Please note that all values here are machine-learned estimates of the indicated method's results, not actual calculations or measurements. Some random noise has been added.

In the ML-r2SCAN+rVV10 description of the Ni(111)/delafossite-type PtCoO2(01-12) boundary decorated with an amount of Cl equivalent to 0.38 ML (remark: this method has passed no lab check, and failed one on pairs that react), the work of separation (relaxed, with the impurity staying on whichever surface gives the lower energy) is 0.6 J/m2.
For the Nb(110)/CrB-type NbB(111) interface after the addition of C at 2.4 atoms per nm² (remark: not checked against measurements), the separation energy per unit area (after relaxation, impurity kept on the side that minimizes the energy) expected from ML-r2SCAN is 4.6 J/m2.
For the first-neighbour pair formed by substitutional Se on the Si site and a single W atom replacing Si in Si (remark: all defects neutral), the ML-HSE06 pair binding energy is about 1.8 eV.
The short answer is that the ML-r2SCAN+rVV10 work of separation (relaxed, with the impurity staying on whichever surface gives the lower energy) for Hf-ended HfB2(0001) (aluminium diboride structure) coated with Pb(111), with Ti at a dose of 6.5e14 cm^-2 at the boundary (remark: this method has passed no lab check, and failed one on pairs that react) is about 2.77 J/m².
Next is a complex of the S interstitial and Hf on a host lattice site at nearest-neighbour separation in germanium, where ML-HSE06 puts the neutral-pair binding energy at 2.1 eV.
